Machine-learning estimates, not calculations

We ran ML-predicted r²SCAN+rVV10 on hexagonal Hf5Ge3(10-10) on top of cubic magnesium aluminate (110) (remark: this method failed a lab check: work of separation) and found that its ideal work of separation is 2.17 J m⁻².
When orthorhombic molybdenum diphosphide (010) on top of orthorhombic potassium aurate (011) is calculated with ML-predicted r²SCAN+rVV10 (remark: this method failed a lab check: work of separation), the ideal work of separation is 0.64 J m⁻².
When cubic LiGa(111) on top of hexagonal dysprosium(0001) is calculated with ML-predicted r²SCAN+rVV10, the ideal work of separation is 1.68 J m⁻².
We ran ML-predicted r²SCAN+rVV10 on P63/mmc AuSn(0001) on Fm-3m CaTe(100) (remark: this method failed a lab check: work of separation) and found that its ideal work of separation is 0.89 J m⁻².
We ran ML-predicted r²SCAN+rVV10 on hexagonal gallium(II) sulfide (0001) on top of hexagonal gallium nitride (0001)A and found that its ideal work of separation is 0.76 J m⁻².
When hexagonal hafnium diboride (0001) on top of orthorhombic titanium monosilicide (001) is calculated with ML-predicted r²SCAN+rVV10, the ideal work of separation is 3.86 J m⁻².
When tetragonal iron platinum (100) on top of tetragonal ruthenium dioxide (110) is calculated with ML-predicted r²SCAN+rVV10, the ideal work of separation is 2.76 J m⁻².
We ran ML-predicted r²SCAN+rVV10 on cubic HfRu(110) on top of monoclinic zirconium trisulfide (001) (remark: this method failed a lab check: work of separation) and found that its ideal work of separation is 2.19 J m⁻².